Predictions of a model fitted to DFT for real and hypothetical materials (not calculations)

Formula & Symmetry & Functional & Result \\
\hline
HBrO$_{3}$ & P2$_{1}$2$_{1}$2$_{1}$ & ML-r²SCAN+rVV10 & effective mass (holes) 3.8 m_0 \\
Mg2Al2Cd4Cu3BS12 & Pmn21 & ML-r²SCAN+rVV10 & effective mass (holes) 2.42 m_0 \\
Na$_{3}$TaNb$_{2}$N$_{6}$ & P2/c & ML-DFT-r2SCAN & effective mass (holes) 0.65 m_0 \\
C16H17NO3S & P-1 & ML-r²SCAN+rVV10 & effective mass (holes) 11.4 m_0 \\
Zn$_{6}$Si$_{2}$Sn$_{3}$GeAs$_{12}$ & I$\bar{4}$ & ML-HSE06 with spin-orbit coupling where it matters, averaged at 300 K, over all directions & ⟨m$_{h}$*⟩ (HSE06) 0.37 m_0 \\
Ca2YPaS6 & R3 & ML-r²SCAN+rVV10 & effective mass (holes) 3.18 m_0 \\
Ra2SnTiO6 & Fm-3m & ML-r²SCAN+U & effective mass (holes) 2.29 m_0 \\
Rb$_{3}$LiPb$_{4}$ & Cmcm & ML-DFT-r2SCAN & effective mass (holes) 0.40 m_0 \\